ML estimates (not calculations)

Rb₄MgF₆(022̄1) (space group R3̄c)
functional: ML-r2SCAN+rVV10
E_surf: 0.47 J m⁻²

Ru₃Nb₅O₁₆(001) (space group P4̄2₁m)
functional: ML-r2SCAN meta-GGA
E_surf: 1.38 J m⁻²

Sc2Pt (space group Fd-3m), (311) surface
functional: ML-r2SCAN meta-GGA
E_surf: 1.56 J m⁻²

Y₂ScH₆(001) (space group Immm)
functional: ML-GGA-PBEsol
E_surf: 1.19 J m⁻²

Co₂GeS₄(102) (space group I4̄2m)
functional: ML-r2SCAN meta-GGA
E_surf: 0.61 J m⁻²

Hf₃Be₂C₄(011̄8) (space group R3̄m)
functional: ML-r2SCAN meta-GGA
E_surf: 1.87 J m⁻²

TlTaO₄(010) (space group P2₁/c)
functional: ML-r2SCAN meta-GGA
E_surf: 0.91 J m⁻²

manganese disilicide(100) (space group Fm3̄m)
functional: ML-r2SCAN meta-GGA
E_surf: 1.37 J m⁻²

YSnBi (space group Cmcm), (001) surface
functional: ML-r2SCAN+rVV10
E_surf: 0.91 J m⁻²

Ti4Nb3 (space group P21/m), (20-1) surface
functional: ML-r2SCAN meta-GGA
E_surf: 2.07 J m⁻²

Mg₄Ni₁₁Ge₃(0001) (space group R3̄m)
functional: ML-r2SCAN meta-GGA
E_surf: 1.50 J m⁻²

Zr₃InC(010) (space group Cmcm)
functional: ML-r2SCAN meta-GGA
E_surf: 1.68 J m⁻²

Ba₂SrTiC₂O₉(0001) (space group P321)
functional: ML-r2SCAN meta-GGA
E_surf: 0.65 J m⁻²

Gd6IrTe12 (space group P2/c), (010) surface
functional: ML-r2SCAN meta-GGA
E_surf: 0.40 J m⁻²

SrMn₂P₂(101) (space group I4/mmm)
functional: ML-r2SCAN meta-GGA
E_surf: 0.96 J m⁻²

BaPb₂Cl₆(0001) (space group P3̄1m)
functional: ML-r2SCAN meta-GGA
E_surf: 0.13 J m⁻²